Surrogate-model predictions for real and hypothetical materials (not first-principles results):

ML-r²SCAN run on La2Ir2Cu intermetallic (Immm) finished: interband ε2 (1.5 eV) = 21.7
ML-r²SCAN run on La10Al2Ga5Cu17 intermetallic (Pmmm) finished: interband ε2 (1.5 eV) = 23.0
ML-r²SCAN run on Ge2Pt4Rh3Ru3 (Fmmm) finished: interband ε2 (1.5 eV) = 47.3
ML-r²SCAN run on Cr6In12Rh10Sb15 (P422) finished: interband ε2 (1.5 eV) = 23.6
ML-r²SCAN run on Fe8Ge2Si (Immm) finished: interband ε2 (1.5 eV) = 24.3
ML-r²SCAN run on Rh2PtAl4 intermetallic (I4/mmm) finished: interband ε2 (1.5 eV) = 16.0
ML-r²SCAN run on titanium aluminum chromium carbide (Ti8AlCrC5) (Cm) finished: interband ε2 (1.5 eV) = 22.0
ML-r²SCAN run on InGaNi4Au2 intermetallic (Imma) finished: interband ε2 (1.5 eV) = 22.6
ML-r²SCAN run on niobium rhodium palladium antimonide (Nb2Rh4PdSb3) (P-4m2) finished: interband ε2 (1.5 eV) = 26.2
ML-r²SCAN run on VYFeGa intermetallic (F-43m) finished: interband ε2 (1.5 eV) = 22.0
ML-r²SCAN run on tungsten rhenium silicide (W5ReSi12) (Cmmm) finished: interband ε2 (1.5 eV) = 6.6
ML-r²SCAN run on NiPt2Au (P4/mmm) finished: interband ε2 (1.5 eV) = 28.3
ML-r²SCAN run on Mn2PdZn5 intermetallic (I4mm) finished: interband ε2 (1.5 eV) = 22.9
ML-r²SCAN run on terbium copper silicide (TbCu2Si2) (I4/mmm) finished: interband ε2 (1.5 eV) = 19.8
ML-r²SCAN run on CaAgAl intermetallic (P21/c) finished: interband ε2 (1.5 eV) = 25.3
ML-r²SCAN run on Cu2P4Zn3 (C2/m) finished: interband ε2 (1.5 eV) = 8.1
ML-r2SCAN+rVV10 run on S2Te4Y6Zn2Zr (C2/m) finished: interband ε2 (1.5 eV) = 12.1
ML-r²SCAN run on Sr4InMg2 intermetallic (R-3m) finished: interband ε2 (1.5 eV) = 12.3
ML-r²SCAN run on strontium silver phosphide (Sr2AgP) (Cmcm) finished: interband ε2 (1.5 eV) = 9.7
ML-r²SCAN run on Ca5PtNi4 (P4/mmm) finished: interband ε2 (1.5 eV) = 19.0
ML-r²SCAN run on GaNiPtSnZn (Immm) finished: interband ε2 (1.5 eV) = 21.6
ML-r²SCAN run on strontium gallium germanide (Sr2Ga5Ge3) (P-4m2) finished: interband ε2 (1.5 eV) = 23.7
ML-r²SCAN run on Ti3NiPt2ZnIn2 (Amm2) finished: interband ε2 (1.5 eV) = 35.7
ML-r²SCAN run on Al4Cu9Ge24Ni6Pt11 (R3m) finished: interband ε2 (1.5 eV) = 25.4
ML-r²SCAN run on Er3Cu4Sn4 (Immm) finished: interband ε2 (1.5 eV) = 18.2
ML-r²SCAN run on MgPt4Au3 intermetallic (P4/mmm) finished: interband ε2 (1.5 eV) = 23.3
ML-r²SCAN run on SmRu intermetallic (Pm-3m) finished: interband ε2 (1.5 eV) = 14.7
ML-r²SCAN run on platinum aluminum silicide (Pt2AlSi) (P4/mmm) finished: interband ε2 (1.5 eV) = 16.3
ML-r²SCAN run on InSn5 intermetallic (Cmmm) finished: interband ε2 (1.5 eV) = 34.1
ML-r²SCAN run on Ca2ZnPd2 (C2/m) finished: interband ε2 (1.5 eV) = 15.0
ML-r²SCAN run on ZrPt12 intermetallic (I4/mmm) finished: interband ε2 (1.5 eV) = 33.7
ML-r2SCAN+rVV10 run on rubidium copper bromide (Rb3Cu4Br9) (R-3m) finished: interband ε2 (1.5 eV) = 0.88